ML-r2SCAN meta-GGA gives amorphous SiO2/HfO2 with an oxide layer of 75% Ra and 25% Yb (remark: a learned potential made the glass; this method failed a lab check; the HfO2 is largely crystalline) a Vth change of -0.982 V.

ML-r2SCAN meta-GGA gives a-SiO₂/a-HfO₂ (oxide layer: 75% Y + 25% Te) (remark: a learned potential made the glass; this method failed a lab check; the HfO2 is largely crystalline) a Vth change of -0.432 V.

ML-r2SCAN meta-GGA predicts that amorphous SiO₂/HfO₂ with a mixed-oxide dipole layer (50% Rb, 50% Sr, 10.9×10¹⁴ cations/cm²) (remark: a learned potential made the glass; this method failed a lab check; the HfO2 is largely crystalline) has a Vth change of -1.766 V.

ML-r2SCAN meta-GGA predicts that amorphous SiO2/HfO2 with an oxide layer of 50% Mg and 50% Ta (remark: a learned potential made the glass; this method failed a lab check; the HfO2 is largely crystalline) has a Vth change of -0.162 V.

ML-r2SCAN meta-GGA gives a-SiO₂/a-HfO₂ (oxide layer: 50% Nb + 50% Sr) (remark: a learned potential made the glass; this method failed a lab check; the HfO2 is largely crystalline) a Vth change of -0.678 V.

ML-r2SCAN meta-GGA gives amorphous SiO2/HfO2 with an oxide layer of 75% Ca and 25% V (remark: a learned potential made the glass; this method failed a lab check; the HfO2 is largely crystalline) a Vth change of -0.661 V.

ML-r2SCAN meta-GGA predicts that amorphous SiO2/HfO2 with an oxide layer of 50% Gd and 50% Sm (remark: a learned potential made the glass; this method failed a lab check; the HfO2 is largely crystalline) has a Vth change of -0.475 V.

ML-r2SCAN meta-GGA predicts that a-SiO₂/a-HfO₂ (oxide layer: 75% Ti + 25% Ra) (remark: a learned potential made the glass; this method failed a lab check; the HfO2 is largely crystalline) has a Vth change of -0.479 V.